Estimates, from a fitted model

# ML-estimated formation enthalpy [eV/atom]; ML-estimated volume per atom [Å³]
LiCs₂SbCl₆: -1.8, 30.2
KB₃O₅: -2.7, 11.81
V₀.₄Ta₀.₆: -0.06, 16.49
Tl3RuBr12: -0.56, 33.5
GdCo₀.₉₅Zn₀.₀₅O₂.₉₆₈: -2.6, 10.62
LiHg2 (P6/mmm): -0.33, 19.85
LiS₃ (I4/mcm): -0.59, 19.64
CdO₂: -0.8, 12.43